Approximate values: calculated results with some random noise added.

Approximate r2SCAN meta-GGA predicts the segregation energy (from the interior of InP) for zinc substituted for aluminum or indium at the interface between In0.5Al0.5As and the InP(001) substrate (incorporated dose: 1.43x10^14 at/cm2) to be about -0.10 eV.
Density functional theory with approximate LDA (VASP, on a learned potential's structure) puts the segregation energy per defect for the Ru (11-22) GB with interstitial S (site 1) and a host vacancy (tight site) at -1.80 eV.
Based on approximate HSE06 hybrid DFT, the binding energy (positive if they attract) (Fermi level at the conduction band's bottom) for a Bi–Ga defect pair (Bi_{Ge}–Ga_{Ge}) in germanium is estimated at 0.6 eV.
Our approximate r2SCAN meta-GGA estimate of the migration barrier (in all three dimensions) for interstitial Ti (Ti_{i}) diffusion in bixbyite yttria (q = +4) (remark: r2SCAN's barrier changed by -0.51 eV from the smaller supercell to the larger, so it may not be converged in the cell's size) is about 1.7 eV.
According to approximate HSE06 hybrid DFT, the migration barrier (within the (1 0 0) plane) for S migration by the interstitial mechanism in HfO2 (P21/c, monoclinic, charge +2) equals 2.38 eV.
Density functional theory with approximate HSE06 hybrid DFT puts the binding energy (positive if they attract) (between neutral defects) for a Ga–Si defect pair (Ga_{Si}–Si_{i}) in silicon (remark: Ga_Si–Si_i(+1) has rearranged away from the named sites) at 2.2 eV.
As for a vacancy–H defect pair (V_{O}–H_{i}) in argutite (germania) (remark: the atom fills the vacancy), the binding energy (positive if they attract) (Fermi level at the conduction band's bottom) with approximate HSE06 hybrid DFT comes out at about 0.99 eV.
The value we adopt for the approximate r2SCAN meta-GGA binding energy (positive if they attract) (P_N(0) + v_N(0) → P_N–v_N(0)) of P on N's site next to a vacancy of N in wurtzite GaN (P63mc) is about 0.58 eV.
If approximate PBE0 is used for a Be–N defect pair (Be_{Ga}–N_{O}) in monoclinic gallium(III) oxide (remark: Be_Ga–N_O(+4) has rearranged away from the named sites; Be_Ga–N_O(+4) may not be converged; the host may rearrange around Be_Ga–N_O(+3); the host may rearrange around Be_Ga–N_O(+4)), the resulting transition level above valence band (+4/+3) is about 1.11 eV.
The transition level above valence band (0/-2) for F on O's site next to F on O's site in α-Al2O3 (R-3c), according to approximate r2SCAN meta-GGA, is 6.79 eV.
Note that the approximate HSE06 hybrid DFT binding energy (positive if they attract) (Fermi level at mid-gap) for an Ag–vacancy defect pair (Ag_{Cd}–V_{Te}) in cadmium telluride is 0.8 eV.
Approximate r2SCAN+rVV10 with HSE06 band edges predicts the electron barrier from the lower sheet into the upper for a molybdenum diselenide/bismuth tellurochloride heterobilayer to be about 1.15 eV.
The entry for the Na interstitial at the interface between Ge and the Si(111) substrate (incorporated dose: 1.95x10^14 at/cm2) records the approximate r2SCAN meta-GGA segregation energy (from the interior of Si) as about -0.2 eV.
